Machine-learning estimates, not calculations

hexagonal BN(0001) on cubic BeSe(111)A by ML-estimated r2SCAN+rVV10 → interfacial work of separation 0.4 J m-2
Pt3Sn(111)/M′-fergusonite-type YTaO4(010) interface by ML-estimated r2SCAN+rVV10 (remark: this method failed a lab check: a work of adhesion's change between two substrates) → interfacial work of separation 0.7 J m-2
cubic TiN(100) on tetragonal CaO2(001) by ML-estimated r2SCAN+rVV10 (remark: this method failed a lab check: work of separation) → interfacial work of separation 1.6 J m-2
orthorhombic Ba2ZnSb2(010) on orthorhombic Si2CN4(100) by ML-estimated r2SCAN+rVV10 → interfacial work of separation 0.8 J m-2
P4/nmm TaMoN(001) on P212121 KAs(001) by ML-estimated r2SCAN+rVV10 (remark: this method failed a lab check: work of separation) → interfacial work of separation 0.5 J m-2
tetragonal Hf3Ge2(110) on orthorhombic Zr2Se(110) by ML-estimated r2SCAN+rVV10 → interfacial work of separation 3.2 J m-2
face-centered cubic Rh(100) on hexagonal AlN(10-10) by ML-estimated r2SCAN+rVV10 (remark: this method failed a lab check: work of separation) → interfacial work of separation 3 J m-2
tetragonal NbRu(101) on 413 MAX phase AlTi4N3(0001) by ML-estimated r2SCAN+rVV10 → interfacial work of separation 4.9 J m-2
Cmcm ZrGe2(021) on Fm-3m ThO2(110) by ML-estimated r2SCAN+rVV10 (remark: this method failed a lab check: work of separation) → interfacial work of separation 0.7 J m-2
Fm-3m Na2Te(111) on Pbcn CaNb2O6(100) by ML-estimated r2SCAN+rVV10 → interfacial work of separation 1.1 J m-2
cubic YMg(100) on cubic CdSe(110) by ML-estimated r2SCAN+rVV10 (remark: this method failed a lab check: work of separation) → interfacial work of separation 2.5 J m-2
R-3c LaAlO3(01-12) on R-3m KLaO2(10-14) by ML-estimated r2SCAN+rVV10 → interfacial work of separation 1 J m-2
monoclinic YTaO4(001) on orthorhombic perovskite NaMgF3(001) by ML-estimated r2SCAN+rVV10 → interfacial work of separation 1.3 J m-2
AlB2-type ThNi2(10-11) on cubic LaRu2(110) by ML-estimated r2SCAN+rVV10 → interfacial work of separation 3.4 J m-2
tetragonal CoSn2(110) on C54 RuAl2(001) by ML-estimated r2SCAN+rVV10 (remark: this method failed a lab check: work of separation) → interfacial work of separation 2.4 J m-2
MgCu2-type ScNi2(100) on normal spinel MgIn2S4(100) by ML-estimated r2SCAN+rVV10 (remark: this method failed a lab check: work of separation) → interfacial work of separation 2.8 J m-2
P21/c Bi2O3(10-1) on Fdd2 Au2O3(110) by ML-estimated r2SCAN+rVV10 → interfacial work of separation 1.3 J m-2
orthorhombic Nb5B6(010) on NaCl-type TbAs(100) by ML-estimated r2SCAN+rVV10 → interfacial work of separation 2.6 J m-2
tetragonal Mo2B(001) on cubic perovskite KTaO3(100) by ML-estimated r2SCAN+rVV10 (remark: this method failed a lab check: work of separation) → interfacial work of separation 1 J m-2
cubic ThN(100) on rhombohedral Ti5Al2C3(0001) by ML-estimated r2SCAN+rVV10 → interfacial work of separation 2.3 J m-2
tetragonal Sn(110) on cubic GeTe(100) by ML-estimated r2SCAN+rVV10 (remark: this method failed a lab check: work of separation) → interfacial work of separation 0.7 J m-2
Ta(110) on Pd2Si(0001) (Fe2P structure) by ML-estimated r2SCAN+rVV10 (remark: this method has passed no lab check, and failed one on pairs that react) → interfacial work of separation 4.1 J m-2
cubic MgAg(111) on hexagonal FeSn(10-10) by ML-estimated r2SCAN+rVV10 → interfacial work of separation 1.9 J m-2
orthorhombic NbB(001) on trigonal Se(10-10) by ML-estimated r2SCAN+rVV10 (remark: this method failed a lab check: work of separation) → interfacial work of separation 3 J m-2
orthorhombic Ni2Si(001) on trigonal CaSb2O6(10-11) by ML-estimated r2SCAN+rVV10 (remark: this method failed a lab check: work of separation) → interfacial work of separation 2.4 J m-2
P-3m1 SiTe2(01-11) on Pmn21 Cu2ZnSiS4(110) by ML-estimated r2SCAN+rVV10 (remark: this method failed a lab check: work of separation) → interfacial work of separation 0.3 J m-2
cubic ScAl3(100) on tetragonal Mo2B(001) by ML-estimated r2SCAN+rVV10 → interfacial work of separation 4.6 J m-2
cubic CoAl(111) on cubic GaAs(111)B by ML-estimated r2SCAN+rVV10 (remark: this method failed a lab check: work of separation) → interfacial work of separation 3.5 J m-2
cubic NiAl(110) on tetragonal Mn2Au(001) by ML-estimated r2SCAN+rVV10 → interfacial work of separation 2.8 J m-2
trigonal CaCd2Sb2(10-11) on TiO2(101) [P42/mnm] by ML-estimated r2SCAN+rVV10 → interfacial work of separation 0.8 J m-2
TiSi2(021) [Cmcm] on orthorhombic MoGe2(001) by ML-estimated r2SCAN+rVV10 → interfacial work of separation 3.1 J m-2
I4/mcm Ni2B(110) on Fm-3m Pt(100) by ML-estimated r2SCAN+rVV10 → interfacial work of separation 4.4 J m-2